Estimated by a model fitted to DFT

Within ML-r2SCAN+rVV10, Zn(0001)/ruthenium diboride-structured OsB2(110) (remark: this method has passed no lab check, and failed one on pairs that react) is found to have a work of separation of 1.98 J/m².

Within ML-r2SCAN+rVV10, a film of I4/m Zr5Te4(110) on P-3m1 Ta2C(10-10) is found to have a work of separation of 2.39 J/m².

Within ML-r2SCAN+rVV10, P6/mmm BaAg5(0001) on P-3m1 TiS2(0001) (remark: this method failed a lab check: work of separation) is found to have a work of separation of 1.51 J/m².

Within ML-r2SCAN+rVV10, a film of Pm-3m YZn(110) on F-43m CuBr(110) (remark: this method failed a lab check: work of separation) is found to have a work of separation of 1.76 J/m².

Within ML-r2SCAN+rVV10, Cmcm ScGe(111) on I-42d CaGeN2(110) (remark: this method failed a lab check: work of separation) is found to have a work of separation of 1.49 J/m².

Within ML-r2SCAN+rVV10, a film of Pnma NdGaO3(100) on R-3m RbTmO2(10-14) is found to have a work of separation of 1.25 J/m².

Within ML-r2SCAN+rVV10, Pnma PtSi(011) on Pnnm PtGe2(110) is found to have a work of separation of 1.94 J/m².

a film of R-3m RbTbSe2(10-14) on R-3m RbSmSe2(10-14) was studied in ML-r2SCAN+rVV10, where its work of separation equals 1.05 J/m².